We used a machine-learned model to estimate what the named method would give for every value below; these are not calculations or measurements. Some random noise has been added.

Entry for S on the Mo sublattice adjacent to Si occupying one Te site in 1L-MoTe₂: estimated HSE06 neutral-pair binding energy = 1.6 eV.
The estimated HSE06 binding energy (positive if they attract) (between neutral defects) for a complex of vanadium at an interstitial site and H at an interstitial site in ZB InP is 1.56 eV.
As for arsenic-site chlorine adjacent to aluminum-site magnesium in zincblende AlAs (F-43m, No. 216), the pairing energy (neutral pair from neutral constituents, isolated defects minus complex) with estimated HSE06 comes out at about 2.86 eV.
Note that the estimated r2SCAN energy of segregation (dopant at the optimal interface site minus dopant in the semiconductor) for Pt at an interstitial site in the interfacial region of NbIr₃/Ge(001) (remark: an idealized interface) is about -1.2 eV.
With the estimated HSE06 functional, the trapping energy (energy released when the neutral cluster binds one more neutral interstitial) for the As2V cluster in Ge after capturing the Zr interstitial works out to 2.4 eV.
Our estimated HSE06 estimate of the pair binding energy (energy of the isolated neutral defects minus that of the neutral pair) for the nearest-neighbour configuration of a single Si atom replacing Mo and one Ni atom adsorbed on the sheet in 1L-MoS₂ is about 2.7 eV.
The entry for Ti in an interstitial position paired with a Ti substitutional (Ti$_{\mathrm{i}}$–Ti$_{\mathrm{Si}}$) in Si records the estimated HSE06 binding energy (positive if they attract) (between neutral defects) as 1.4 eV.
Density functional theory with estimated r2SCAN puts the best-site segregation energy (interface minus semiconductor interior) for an interstitial vanadium atom at an interface site in the In/Si(110) stack (remark: an idealized interface) at about -0.9 eV.
For reference, the estimated HSE06 binding energy (positive if they attract) (between neutral defects) for Bi on Sc's site next to Se on O's site in cubic Sc2O3 (Ia-3) is 0.1 eV.
We consider interstitial Co at the Ge(001) face beneath a layer of CaSi (remark: an idealized interface), for which the estimated r2SCAN segregation energy per dopant atom is about -1.4 eV.
The binding energy (positive if they attract) (between neutral defects) obtained with estimated HSE06 for Hf on Si's site next to interstitial Al in α-quartz SiO2 (P3221) is 1.8 eV.
What does estimated r2SCAN give for the interfacial work of separation of Bi(0001) deposited over an amount of Cl equivalent to 1.17 ML on WO₃(1̄01) (remark: not checked against measurements)? 0.24 J/m2.
The estimated r2SCAN result for the interface segregation energy (referenced to the dopant inside the semiconductor, negative if the best interface site attracts it) of Bi on the Si sublattice at the boundary between SiGe(001) and a film of Lu (remark: an idealized interface) is -1.27 eV.
